Surrogate-model predictions

| compound | system | theory | result |
|---|---|---|---|
| SiGe | diffusing C interstitials in the -2 charge state, ordered zinc-blende | ML-estimated r2SCAN | energy barrier for diffusion (excluding formation) 0.84 eV |
| rutile SnO2 | Ag_Sn substitutional defect next to one Ag atom in place of a host Sn atom | estimated HSE06 | binding energy of the pair in charge state +1 1.04 eV |
| zinc-blende GaAs | As_i defect directly beside W on the Ga sublattice | ML-estimated HSE06 | fixed-charge binding energy (q = +2) 0.93 eV |
| β-Ga2O3 | one C atom in place of a host O atom as a nearest neighbour of C at an interstitial site | ML-estimated HSE06 | complex binding energy for total charge +1 1.64 eV |